Learned estimates of DFT results for possibly hypothetical materials.

Q: What does ML-r2SCAN shifted to the HSE06 gap give for Sr3HfGe2O9 [P-3m1]?
A: The photon energy at which the direct absorption coefficient reaches 10 μm⁻¹ is 5.90 eV.

Task: estimate the ML-r2SCAN shifted to the HSE06 gap result for K4ScSbO6 [C2].
Answer: photon energy at which the direct absorption coefficient reaches 10 μm⁻¹ 5.49 eV

Q: What does ML-r2SCAN+rVV10 shifted to the HSE06 gap give for Zn4PNCl2 [I-42m]?
A: The photon energy at which the direct absorption coefficient reaches 10 μm⁻¹ is 3.96 eV.

Task: estimate the ML-r2SCAN shifted to the HSE06 gap result for K2SnRh2S6 [C2/m].
Answer: photon energy at which the direct absorption coefficient reaches 10 μm⁻¹ 2.81 eV

Q: What does ML-r2SCAN shifted to the HSE06 gap give for RbSnO(PO4) [Pna21]?
A: The photon energy at which the direct absorption coefficient reaches 10 μm⁻¹ is 6.64 eV.

Task: estimate the ML-r2SCAN shifted to the HSE06 gap result for Be5Al3In7Te8Se12 [I-4].
Answer: photon energy at which the direct absorption coefficient reaches 10 μm⁻¹ 2.96 eV

Q: What does ML-r2SCAN+rVV10 shifted to the HSE06 gap give for C7H9Cl3AuN [P-1]?
A: The photon energy at which the direct absorption coefficient reaches 10 μm⁻¹ is 3.21 eV.

Q: What does ML-r2SCAN shifted to the HSE06 gap give for Rb3Ag2F9 [P-3m1]?
A: The photon energy at which the direct absorption coefficient reaches 10 μm⁻¹ is 2.61 eV.

Task: estimate the ML-r2SCAN shifted to the HSE06 gap result for Na2ZnGe2O6 [P21/c].
Answer: photon energy at which the direct absorption coefficient reaches 10 μm⁻¹ 5.64 eV

Q: What does ML-r2SCAN+rVV10 shifted to the HSE06 gap give for BaMgS2 [R-3m]?
A: The photon energy at which the direct absorption coefficient reaches 10 μm⁻¹ is 3.96 eV.

Q: What does ML-r2SCAN+U shifted to the HSE06 gap give for Rb2WSO6 [P21/c]?
A: The photon energy at which the direct absorption coefficient reaches 10 μm⁻¹ is 5.19 eV.

Q: What does ML-r2SCAN+U shifted to the HSE06 gap give for Ni(BrO3)2 [P21/c]?
A: The photon energy at which the direct absorption coefficient reaches 10 μm⁻¹ is 3.50 eV.

Task: estimate the ML-r2SCAN+rVV10 shifted to the HSE06 gap result for CsEuCl4 [P2/c].
Answer: photon energy at which the direct absorption coefficient reaches 10 μm⁻¹ 2.46 eV

Task: estimate the ML-r2SCAN+rVV10 shifted to the HSE06 gap result for Sb2S5 [C2/c].
Answer: photon energy at which the direct absorption coefficient reaches 10 μm⁻¹ 2.30 eV

Task: estimate the ML-r2SCAN shifted to the HSE06 gap result for skutterudite Co2Ge3Se3.
Answer: photon energy at which the direct absorption coefficient reaches 10 μm⁻¹ 1.96 eV

Task: estimate the ML-r2SCAN+rVV10 shifted to the HSE06 gap result for O16H14MnN8 [P21/c].
Answer: photon energy at which the direct absorption coefficient reaches 10 μm⁻¹ 4.46 eV

Q: What does ML-r2SCAN shifted to the HSE06 gap give for LiCaSbO5 [C2/c]?
A: The photon energy at which the direct absorption coefficient reaches 10 μm⁻¹ is 5.42 eV.

Task: estimate the ML-r2SCAN shifted to the HSE06 gap+SOC result for Be2Ge4As3P [P-62m].
Answer: photon energy at which the direct absorption coefficient reaches 10 μm⁻¹ 2.40 eV

Q: What does ML-r2SCAN+U shifted to the HSE06 gap give for SrMnFeF7 [P21/c]?
A: The photon energy at which the direct absorption coefficient reaches 10 μm⁻¹ is 3.35 eV.

Q: What does ML-r2SCAN+rVV10 shifted to the HSE06 gap give for CsKCu2O2 [Amm2]?
A: The photon energy at which the direct absorption coefficient reaches 10 μm⁻¹ is 3.36 eV.

Q: What does ML-r2SCAN shifted to the HSE06 gap give for Li5FrS3 [C2/c]?
A: The photon energy at which the direct absorption coefficient reaches 10 μm⁻¹ is 4.84 eV.

Task: estimate the ML-r2SCAN shifted to the HSE06 gap result for CsMn(SeO4)2 [C2/m].
Answer: photon energy at which the direct absorption coefficient reaches 10 μm⁻¹ 4.55 eV

Q: What does ML-r2SCAN+U shifted to the HSE06 gap give for ZnMo8O10 [Cc]?
A: The photon energy at which the direct absorption coefficient reaches 10 μm⁻¹ is 1.75 eV.

Task: estimate the ML-r2SCAN+U shifted to the HSE06 gap result for NaIrSiO5 [C2/c].
Answer: photon energy at which the direct absorption coefficient reaches 10 μm⁻¹ 1.56 eV

Q: What does ML-r2SCAN shifted to the HSE06 gap give for Cs2PbTa2O7 [Imm2]?
A: The photon energy at which the direct absorption coefficient reaches 10 μm⁻¹ is 5.16 eV.

Task: estimate the ML-r2SCAN shifted to the HSE06 gap result for SrAl2S4 [Fd-3m].
Answer: photon energy at which the direct absorption coefficient reaches 10 μm⁻¹ 4.59 eV

Task: estimate the ML-r2SCAN+rVV10 shifted to the HSE06 gap result for Fr2CsEuCl6 [R-3m].
Answer: photon energy at which the direct absorption coefficient reaches 10 μm⁻¹ 3.79 eV

Task: estimate the ML-r2SCAN shifted to the HSE06 gap result for Rb2BiAuO4 [R-3m].
Answer: photon energy at which the direct absorption coefficient reaches 10 μm⁻¹ 3.46 eV

Q: What does ML-r2SCAN shifted to the HSE06 gap give for CaAlO3 [P21/m]?
A: The photon energy at which the direct absorption coefficient reaches 10 μm⁻¹ is 6.11 eV.

Task: estimate the ML-r2SCAN shifted to the HSE06 gap result for PbCoBrO6 [P312].
Answer: photon energy at which the direct absorption coefficient reaches 10 μm⁻¹ 3.07 eV

Task: estimate the ML-r2SCAN+rVV10 shifted to the HSE06 gap result for K2CdGeBr6 [R-3].
Answer: photon energy at which the direct absorption coefficient reaches 10 μm⁻¹ 3.23 eV

Task: estimate the ML-r2SCAN+rVV10 shifted to the HSE06 gap result for Cs3ZnInCl6 [P63/mmc].
Answer: photon energy at which the direct absorption coefficient reaches 10 μm⁻¹ 4.41 eV